Estimates for ideal, clean interfaces

| crystal | functional | remark | result |
|---|---|---|---|
| Pnma PbBr2(001) on P4/nmm PbClF(001) | ML-estimated r2SCAN+rVV10 | - | work per unit area to separate the interface into two free surfaces 0.28 J/m² |
| LaCuO2(01-12) covered by RuB2(100) | ML-estimated r2SCAN+rVV10 | this method failed a lab check: work of separation | work per unit area to separate the interface into two free surfaces 1.78 J/m² |
| As2Te3(001) covered by bcc W(110) | ML-estimated r2SCAN+rVV10 | this method failed a lab check: work of separation | work per unit area to separate the interface into two free surfaces 2.72 J/m² |
| YPt2(111) covered by CaAg(010) | ML-estimated r2SCAN+rVV10 | - | work per unit area to separate the interface into two free surfaces 2.45 J/m² |
| WSi2(001) covered by Hf3Si2(100) | ML-estimated r2SCAN+rVV10 | - | work per unit area to separate the interface into two free surfaces 3.74 J/m² |
| Pb(001)/Ti-ended Ti3SiC2(0001) interface | ML-estimated r2SCAN+rVV10 | this method has passed no lab check, and failed one on pairs that react | reversible work per unit area to separate the interface into two free surfaces 2.49 J/m² |
| KHoS2(0001) covered by NiAl(110) | ML-estimated r2SCAN+rVV10 | this method failed a lab check: work of separation | work per unit area to separate the interface into two free surfaces 0.32 J/m² |
| Ra(100) covered by TaN(11-20) (P-6m2) | ML-estimated r2SCAN+rVV10 | - | work per unit area to separate the interface into two free surfaces 1.64 J/m² |
| P6422 TaSi2(10-10) on Pm-3m ZrRu(110) | ML-estimated r2SCAN+rVV10 | - | work per unit area to separate the interface into two free surfaces 4.37 J/m² |
| La3TaO7(100) covered by ZrW2(110) | ML-estimated r2SCAN+rVV10 | this method failed a lab check: work of separation | work per unit area to separate the interface into two free surfaces 1.97 J/m² |
| HfMo2(110) covered by ZrSi2(001) | ML-estimated r2SCAN+rVV10 | - | work per unit area to separate the interface into two free surfaces 4.32 J/m² |
| AgLaOS(001) covered by LaSF(101) | ML-estimated r2SCAN+rVV10 | - | work per unit area to separate the interface into two free surfaces 0.93 J/m² |
| P63/mcm Zr5Si3(10-10) on R-3m Y2C(10-14) | ML-estimated r2SCAN+rVV10 | - | work per unit area to separate the interface into two free surfaces 2.23 J/m² |
| MgGeAs2(110) covered by CoAl(111) | ML-estimated r2SCAN+rVV10 | this method failed a lab check: work of separation | work per unit area to separate the interface into two free surfaces 2.81 J/m² |
| ThN(100) covered by Ti2AlC(0001) | ML-estimated r2SCAN+rVV10 | - | work per unit area to separate the interface into two free surfaces 2.38 J/m² |
| HfSi2(010) covered by Y2C(0001) | ML-estimated r2SCAN+rVV10 | - | work per unit area to separate the interface into two free surfaces 3.46 J/m² |
| Pm-3m HfIr3(100) on R-3m YOF(0001) | ML-estimated r2SCAN+rVV10 | this method failed a lab check: work of separation | work per unit area to separate the interface into two free surfaces 0.81 J/m² |
| TaSb2(10-1) covered by Y2C(0001) | ML-estimated r2SCAN+rVV10 | - | work per unit area to separate the interface into two free surfaces 2.34 J/m² |
| MgAl2O4(111) covered by Ti2O(0001) | ML-estimated r2SCAN+rVV10 | this method failed a lab check: work of separation | work per unit area to separate the interface into two free surfaces 3.67 J/m² |
| HoTl(100) covered by NbAs(001) | ML-estimated r2SCAN+rVV10 | - | work per unit area to separate the interface into two free surfaces 3.64 J/m² |
| R32 Ni3Se2(10-11) on P4/nmm PbClF(001) | ML-estimated r2SCAN+rVV10 | this method failed a lab check: work of separation | work per unit area to separate the interface into two free surfaces 0.64 J/m² |
| Zn2PN3(100) covered by WC(11-20) | ML-estimated r2SCAN+rVV10 | this method failed a lab check: work of separation | work per unit area to separate the interface into two free surfaces 2.05 J/m² |
| Sc2Se3(001) covered by cubic CdSe(110) | ML-estimated r2SCAN+rVV10 | - | work per unit area to separate the interface into two free surfaces 0.47 J/m² |
| HgIn(10-14) covered by Mo2GaC(0001) | ML-estimated r2SCAN+rVV10 | - | work per unit area to separate the interface into two free surfaces 2.91 J/m² |
| P42/mnm RuO2(110) on Pnnm NiSb2(101) | ML-estimated r2SCAN+rVV10 | - | work per unit area to separate the interface into two free surfaces 1.53 J/m² |
| tetragonal BaTiO3(100) covered by Ni3Se2(10-11) | ML-estimated r2SCAN+rVV10 | this method failed a lab check: work of separation | work per unit area to separate the interface into two free surfaces 0.56 J/m² |
| Ti4O5(101) covered by NbSe2(0001) | ML-estimated r2SCAN+rVV10 | - | work per unit area to separate the interface into two free surfaces 2.32 J/m² |
| BeS(110) covered by Mn5Ge3(10-10) | ML-estimated r2SCAN+rVV10 | this method failed a lab check: work of separation | work per unit area to separate the interface into two free surfaces 0.8 J/m² |
| Pm-3m Sr3BiN(110) on P2/c InTaO4(110) | ML-estimated r2SCAN+rVV10 | - | work per unit area to separate the interface into two free surfaces 2 J/m² |
| CuAlSe2(110) covered by cubic ZnS(110) | ML-estimated r2SCAN+rVV10 | - | work per unit area to separate the interface into two free surfaces 1.25 J/m² |
| MgB7(001) covered by V2GaC(0001) | ML-estimated r2SCAN+rVV10 | this method failed a lab check: work of separation | work per unit area to separate the interface into two free surfaces 3.87 J/m² |
| Zr(0001)/corundum-type Al2O3(11−20) interface | ML-estimated r2SCAN+rVV10 | this method failed a lab check: a work of adhesion's change between two substrates | reversible work per unit area to separate the interface into two free surfaces 2.28 J/m² |